Note: every value here is a machine-learned estimate of the named method's result; none was calculated or measured. Some random noise has been added.

The short answer is that the surrogate r2SCAN energy of segregation (dopant at the optimal interface site minus dopant in the semiconductor) for magnesium at a site normally held by Ge at the interface of Ge(111) with an overlayer of NiGe (remark: an idealized interface) is -1.8 eV.
Checked the surrogate r2SCAN segregation energy (negative when the best interface site is more stable than a site inside the semiconductor) for substitutional gallium where NiGe meets SiGe(100) (remark: an idealized interface) and got -0.5 eV.
Our surrogate r2SCAN estimate of the segregation energy per atom (most stable interface position minus a position inside the semiconductor) for boron occupying one Si site at the buried interface of V4As3 (relaxed from COD 1527137)-covered Si(111) (remark: an idealized interface) is -0.59 eV.
Applied to BaGe on Si(111) with arsenic on the Si sublattice at the interface (remark: an idealized interface), surrogate r2SCAN gives the interface segregation energy as -1.76 eV.
If surrogate r2SCAN is used for substitutional gallium at the interface between Mo and Si(110) (remark: an idealized interface), the resulting dopant segregation energy (best interface site relative to the semiconductor interior, negative if the interface is preferred) is about -0.53 eV.
For the dopant segregation energy (best interface site relative to the semiconductor interior, negative if the interface is preferred) for the sulfur interstitial at the SiGe(110) face beneath a layer of Hf5Ge3 (Mn5Si3 type) (remark: an idealized interface), the surrogate r2SCAN value is -2.3 eV.
For the H_i defect in the interfacial region of NbAl3 (D022)/Si(100) (remark: an idealized interface), the minimum segregation energy (interface minus semiconductor interior, at the most favourable site) expected from surrogate r2SCAN is -0.8 eV.
For a system consisting of an extra platinum atom between lattice sites at the boundary between Si(110) and a film of Hf4CuSi4 (remark: an idealized interface), the surrogate r2SCAN dopant segregation energy (best interface site relative to the semiconductor interior, negative if the interface is preferred) is about -2.8 eV.
The entry for one arsenic atom in place of a host Si atom sitting between the Ga (α-gallium) film and the Si(111) surface (remark: an idealized interface) records the surrogate r2SCAN interfacial segregation energy (energy at the preferred interface site, taking the semiconductor interior as zero) as -1.04 eV.
Estimated energy of segregation (dopant at the optimal interface site minus dopant in the semiconductor) for an interface between Ni2Ga3 (relaxed from COD 7221118) and Si(100) containing magnesium on the Si sublattice (remark: an idealized interface) (surrogate r2SCAN): about -2.02 eV.
In the case of a substitutional arsenic atom at the buried interface of ScSi (CrB type)-covered Ge(110) (remark: an idealized interface), the segregation energy (dopant energy at the best interface site minus that inside the semiconductor) from surrogate r2SCAN is -1.5 eV.
